a-Ge–As–Te (4 at.% Ge, 9 at.% As and 87 at.% Te); an ML model of a learned potential; mass density 5.7 g/cm^3
a-Ge–Sb–Se–S (9 at.% Ge, 6 at.% Sb, 28 at.% Se and 57 at.% S); an ML model of a learned potential; mass density 3.0 g/cm^3
amorphous Ge28As12Te60; an ML model of a learned potential; mass density 5.2 g/cm^3
a-As–Te (41 at.% As and 59 at.% Te); an ML model of a learned potential; mass density 5.4 g/cm^3